ML-r2SCAN predicts that amorphous Si64Mg24Ni12 oxide (remark: a learned potential made the glass) has an ε_s of 5.9.